Estimated by a model fitted to DFT

alpha-quartz GeO$_2$, Si$_{\mathrm{O}}$–Be$_{\mathrm{i}}$ | surrogate hybrid DFT (HSE06) (remark: shallow levels aren't counted) | charge-state transition level (2+/+) under the CBM 3.25 eV
cubic Sc$_2$O$_3$ (Ia$\bar{3}$, cubic), Sr$_{\mathrm{Sc}}$–Na$_{\mathrm{i}}$ | surrogate hybrid DFT (HSE06) (remark: shallow levels aren't counted) | charge-state transition level (+/0) under the CBM 5.15 eV
monoclinic HfZrO$_4$ (Pc, monoclinic), Al$_{\mathrm{Hf}}$–Cu$_{\mathrm{i}}$, ordered alloy | ML-predicted hybrid DFT (HSE06) (remark: shallow levels aren't counted) | charge-state transition level (2+/+) under the CBM 4.76 eV
monoclinic Ga$_2$O$_3$, N$_{\mathrm{O}}$–P$_{\mathrm{O}}$ | ML-estimated hybrid DFT (HSE06) (remark: shallow levels aren't counted) | charge-state transition level (4+/2+) under the CBM 2.35 eV
β-Si$_3$N$_4$ (P6$_3$/m, hexagonal), Ti$_{\mathrm{Si}}$–Na$_{\mathrm{i}}$ | surrogate hybrid DFT (HSE06) (remark: shallow levels aren't counted) | charge-state transition level (0/-) under the CBM 1.2 eV